Machine-learning estimates, not calculations

| Crystal | Symmetry | Case | Theory | Result |
|---|---|---|---|---|
| bulk hexagonal BN | - | first-neighbour pair formed by Se at a site normally held by N and one Zn atom in place of a host B atom | ML-HSE06 | binding energy, neutral complex from neutral partners 5.1 eV |
| wurtzite GaN | P63mc | first-neighbour pair formed by one K atom in an interstitial position and Be at an interstitial site | ML-predicted HSE06 | energy gain upon Be_i(+2) + K_i(+1) → Be_i–K_i(+3) -0.72 eV |
| silicon | - | Pd-on-Si substitution directly beside the Al_Si substitutional defect | surrogate HSE06 | binding energy (positive if they attract) (Al_Si(-1) + Pd_Si(0) → Al_Si–Pd_Si(-1)) 0.58 eV |
| sinoite (Si2N2O) | - | In at a site normally held by Si next to the Fe-on-Si substitution | ML-estimated HSE06 | binding energy, neutral complex from neutral partners 0.55 eV |
| 4H-SiC | - | Se on Si's site next to Ti on Si's site | ML-HSE06 | binding energy with the Fermi level at the conduction band's bottom 0.51 eV |
| hexagonal La2O3 | - | K_i defect with Fe at a site normally held by La as its nearest neighbour | estimated HSE06 | binding energy of the complex formed via Fe_La(+2) + K_i(+1) → Fe_La–K_i(+3) 0.2 eV |
| HfO2 | Pca21 | nearest-neighbor pair of Ta substituting for Hf and Cu replacing a Hf atom | ML-predicted HSE06 | binding energy for Cu_Hf(-3) + Ta_Hf(0) → Cu_Hf–Ta_Hf(-3) 0.31 eV |
| wurtzite BeO | - | V_Be-Ni_i pair | estimated HSE06 | pair binding energy for a Fermi level at the conduction band's bottom -0.91 eV |
| α-Al2O3 | - | calcium replacing an aluminum atom paired with substitutional fluorine on the oxygen sublattice | surrogate HSE06 | complex binding energy for total charge 0 0.96 eV |
| monoclinic ZrO2 | - | N_O substitution next to a missing Zr atom | ML-HSE06 | binding energy of the pair in charge state -3 1.44 eV |
| wurtzite ZnO | P63mc | As substituting for O next to a Cl interstitial | ML-HSE06 | energy gain upon As_O(-1) + Cl_i(+1) → As_O–Cl_i(0) 0.95 eV |
| alpha-quartz SiO2 | P3221 | Re substituting for Si beside Mg in place of one Si atom | ML-predicted HSE06 | binding energy (positive if they attract) (Mg_Si(-2) + Re_Si(+1) → Mg_Si–Re_Si(-1)) 2.39 eV |
| C | Fd-3m | single Pd atom replacing C as a nearest neighbour of B at a site normally held by C | ML-HSE06 | energy lowering upon pairing, B_C(-1) + Pd_C(0) → B_C–Pd_C(-1) 0.26 eV |
| molybdenite (MoS2) | P63/mmc | As_Mo-Be_Mo complex | ML-predicted HSE06 | energy released by the reaction As_Mo(-1) + Be_Mo(-1) → As_Mo–Be_Mo(-2) 0.42 eV |
| InGaZnO4 | P2/m | complex of Lu substituting for Ga and Y substituting for Zn, an ordered alloy | ML-predicted HSE06 | E_B (neutral) 0.09 eV |
| wurtzite AlN | - | W_Al substitutional defect and one Sn atom in place of a host Al atom on neighbouring sites | ML-estimated HSE06 | complex binding energy, Sn_Al(-1) + W_Al(0) → Sn_Al–W_Al(-1) 0.9 eV |
| HfZrO4 | Pc | first-neighbour pair formed by an extra F atom between lattice sites and a single Cr interstitial, an ordered alloy | estimated HSE06 | energy gain upon Cr_i(+2) + F_i(-1) → Cr_i–F_i(+1) 0.68 eV |
| zircon-type ZrSiO4 | - | F_i defect with the Zn-on-Si substitution as its nearest neighbour | ML-predicted HSE06 | Fermi-level-dependent binding energy at the valence band's top 0.55 eV |
| quartz-type GeO2 | - | nearest-neighbour configuration of the S_O substitutional defect and F at a site normally held by O | estimated HSE06 | association energy for F_O(+1) + S_O(+2) → F_O–S_O(+3) -0.71 eV |
| ZB GaAs | - | Ba at a Ga site paired with Zn on the Ga site | surrogate HSE06 | energy lowering upon pairing, Ba_Ga(+1) + Zn_Ga(-1) + h⁺ → Ba_Ga–Zn_Ga(+1) 0.49 eV |
| zinc-blende AlAs | - | Sc_Al-As_i pair | surrogate HSE06 | binding energy for Sc_Al(0) + As_i(+3) → Sc_Al–As_i(+3) 0.28 eV |
| In0.5Ga0.5As, with In and Ga in alternate (001) planes (the real alloy is mostly random) | - | vacancy of In next to interstitial Cu | ML-estimated HSE06 | binding energy of the -1 complex 1.3 eV |
| bixbyite Y2O3 | - | P at an Y site beside Ca substituting for Y | surrogate HSE06 | energy lowering upon pairing, Ca_Y(0) + P_Y(+2) → Ca_Y–P_Y(+2) 0.68 eV |